Estimates from a network trained on simulations for known or invented materials (not calculations).

compound	space group	theory	density of states at the Fermi energy [per eV per atom]
Sr6Al3In3SnPd6	C2/m, #12	ML-r2SCAN meta-GGA	0.489
BaTh3As4	P63/mmc, #194	ML-r2SCAN+rVV10	0.397
CuCr4HfSe8	Pma2, #28	ML-r2SCAN meta-GGA	0.234
Sc3Sb2Se	P-3m1	ML-r2SCAN meta-GGA	0.340
BaAgAl2Sn	C2/c, #15	ML-r2SCAN meta-GGA	0.299
Mn6Si6Sn6MoN5	Pmc21, #26	ML-r2SCAN meta-GGA	0.240
SrPd4Si12	Im-3, #204	ML-r2SCAN meta-GGA	0.473
Cu3AlSn2	Pnma	ML-r2SCAN meta-GGA	0.290
ScLaCuSi3	Fmmm, #69	ML-r2SCAN meta-GGA	0.310
Y3Rh2Pt7	R-3m, #166	ML-r2SCAN meta-GGA	0.76
Ta6Al3Fe3C2	Imm2, #44	ML-r2SCAN meta-GGA	0.344
Ni4Pd5Cu	C2/m, #12	ML-r2SCAN meta-GGA	0.90